Surrogate-model predictions

Compound & Case & Functional & Remark & Result \\
\hline
3C-SiC & S_C substitution paired with a manganese atom at an interstitial site & ML-estimated HSE06 & shallow levels aren't counted & thermodynamic +4/+3 level above the valence band 0.01 eV \\
polar orthorhombic HfO2 & 1NN complex of a single H interstitial with the Ti-on-Hf substitution & ML-HSE06 & shallow levels aren't counted & transition level above valence band (-2/-3) 5.26 eV \\